Estimates for ideal, clean interfaces

NdMg₂(110) covered by PdAs₂(100) by ML-estimated r2SCAN+rVV10 -> work of separation W_sep 2.5 J/m²